Estimates, from a fitted model

For each compound: ML-estimated elastic constant C12 [gigapascals]; ML-estimated bulk modulus K [GPa]; ML-estimated temperature of fusion [K]; ML-estimated highest phonon frequency [cm⁻¹]
tetragonal (NH<sub>4</sub>)<sub>2</sub>FeBr<sub>4</sub> (P4/mmm, no. 123): 13.2 16.5 516 2548
Tb3SmReO8: 112 158 2266 734
KRbBr<sub>2</sub>: 6.0 14.4 922 116
Rb2AgBiBr6: 18.4 23.4 782 179
V<sub>4</sub>NiCO<sub>13</sub>: 40.3 57 1092 1343
Ba<sub>3</sub>Mn<sub>2</sub>Rh<sub>2</sub>: 16.0 27.0 964 257
hexagonal ruthenium dinitride (P6<sub>4</sub>22, no. 181): 165 328 1501 876
Cd<sub>0.74</sub>Fe<sub>0.1764</sub>Cr<sub>0.0036</sub>Mg<sub>0.08</sub>Al<sub>2</sub>O<sub>4</sub>: 146 187 1965 837